Calculated results with some random noise added

{"compound": "α-quartz SiO2", "space_group": "P3221", "system": "interstitial oxygen paired with interstitial oxygen", "method": "approximate HSE06", "position of the 0/-1 level above the VBM [eV]": 4.51}
{"compound": "4H-SiC", "space_group": "P63mc", "system": "substitutional Al on the Si site next to Si on the C sublattice", "method": "approximate HSE06", "remark": "Al_Si–Si_C(+4) may not be converged", "thermodynamic charge transition level (+4/+1) from the valence band [eV]": -0.1}
{"compound": "monoclinic HfO2", "space_group": "P21/c", "system": "substitutional scandium on the hafnium sublattice next to tantalum replacing a hafnium atom", "method": "approximate HSE06", "position of the -1/-2 level above the VBM [eV]": 5.28}